Surrogate-model predictions

When LiBr(100) (Fm$\bar{3}$m) on a NaAlF$_4$(010) (Cmcm) substrate is calculated with surrogate r²SCAN+rVV10, the work of separation per unit area is 0.26 J/m2.

When NdSe(100) (Fm$\bar{3}$m) on a LuPd(111) (Pm$\bar{3}$m) substrate is calculated with surrogate r²SCAN+rVV10, the work of separation per unit area is 1.58 J/m2.

When TeO$_3$(01$\bar{1}$2) (R$\bar{3}$c) on an Y$_2$Ti$_2$O$_7$(100) (Fd$\bar{3}$m) substrate is calculated with surrogate r²SCAN+rVV10, the work of separation per unit area is 2.25 J/m2.

When Cu$_3$Sn(001) (Pmmn) on a MgH$_2$(101) (P4$_2$/mnm) substrate is calculated with surrogate r²SCAN+rVV10 (remark: this method failed a lab check: work of separation), the work of separation per unit area is 0.94 J/m2.

We ran surrogate r²SCAN+rVV10 on I4/mmm In(110) on Immm Ti3B4(001) and found that its work of separation per unit area is 2.12 J/m2.

When TbMg(100) (Pm$\bar{3}$m) on a Rh$_2$P(100) (Fm$\bar{3}$m) substrate is calculated with surrogate r²SCAN+rVV10, the work of separation per unit area is 4.65 J/m2.

When PtSn$_2$(110) (Fm$\bar{3}$m) on a PrScO$_3$(001) (Pnma) substrate is calculated with surrogate r²SCAN+rVV10 (remark: this method failed a lab check: work of separation), the work of separation per unit area is 0.97 J/m2.

We ran surrogate r²SCAN+rVV10 on GaP(111)B (F$\bar{4}$3m) on a CaCd$_2$As$_2$(0001) (P$\bar{3}$m1) substrate and found that its work of separation per unit area is 1.2 J/m2.

We ran surrogate r²SCAN+rVV10 on TaNi$_2$(001) (I4/mmm) on a Ru$_2$B$_3$(10$\bar{1}$2) (P6$_3$/mmc) substrate and found that its work of separation per unit area is 4.55 J/m2.

We ran surrogate r²SCAN+rVV10 on Co(111) (Fm$\bar{3}$m) on a Mo$_2$N(001) (I4$_1$/amd) substrate and found that its work of separation per unit area is 3.6 J/m2.

When Au(100) (Fm$\bar{3}$m) on an AlInP$_2$(001) (P$\bar{4}$m2) [zincblende (100)] substrate is calculated with surrogate r²SCAN+rVV10 (remark: this method failed a lab check: work of separation), the work of separation per unit area is 1.5 J/m2.

When I4/m Zr5Te4(100) on Pna21 CdP2(100) is calculated with surrogate r²SCAN+rVV10 (remark: this method failed a lab check: work of separation), the work of separation per unit area is 0.44 J/m2.

When BAsO$_4$(100) (I$\bar{4}$) on a MgO(100) (Fm$\bar{3}$m) substrate is calculated with surrogate r²SCAN+rVV10, the work of separation per unit area is 0.51 J/m2.

We ran surrogate r²SCAN+rVV10 on HfO$_2$(10$\bar{1}$) (P2$_1$/c) on a CuInS$_2$(101) (I$\bar{4}$2d) substrate and found that its work of separation per unit area is 1.16 J/m2.

When Hf$_3$Si$_2$(111) (P4/mbm) on a CaTi$_2$O$_4$(010) (Cmcm) substrate is calculated with surrogate r²SCAN+rVV10, the work of separation per unit area is 2.52 J/m2.

When CoGa$_3$(111) (P4$_2$/mnm) on an Ag$_2$BaS$_2$(0001) (P$\bar{3}$m1) substrate is calculated with surrogate r²SCAN+rVV10 (remark: this method failed a lab check: work of separation), the work of separation per unit area is 1.32 J/m2.

When Cu(111) bonded to LaInO$_3$(001) is calculated with surrogate r²SCAN+rVV10 (remark: this method failed a lab check: a work of adhesion's change between two substrates), the interface separation energy is 1.34 J/m2.

We ran surrogate r²SCAN+rVV10 on I4/mmm TaNi2(110) on P6322 Ni3N(0001) and found that its work of separation per unit area is 5.31 J/m2.

When BaF$_2$(111) (Fm$\bar{3}$m) on a LaAlO$_3$(01$\bar{1}$2) (R$\bar{3}$c) substrate is calculated with surrogate r²SCAN+rVV10, the work of separation per unit area is 0.72 J/m2.

We ran surrogate r²SCAN+rVV10 on PbO(100) (Pbcm) on a CaIn$_2$P$_2$(0001) (P6$_3$/mmc) substrate and found that its work of separation per unit area is 0.52 J/m2.

When Pt(110) (Fm$\bar{3}$m) on a NiF$_2$(100) (P4$_2$/mnm) substrate is calculated with surrogate r²SCAN+rVV10 (remark: this method failed a lab check: work of separation), the work of separation per unit area is 0.74 J/m2.

We ran surrogate r²SCAN+rVV10 on Y(0001) bonded to NaCl(001) (remark: this method failed a lab check: a work of adhesion's change between two substrates) and found that its interface separation energy is 0.43 J/m2.

When Cmcm HfTe5(010) on P63/mmc Nb2AlC(0001) is calculated with surrogate r²SCAN+rVV10, the work of separation per unit area is 2.18 J/m2.

When La(001) bonded to Zr-terminated CaZrO$_3$(010) is calculated with surrogate r²SCAN+rVV10 (remark: this method failed a lab check: a work of adhesion's change between two substrates), the interface separation energy is 1.48 J/m2.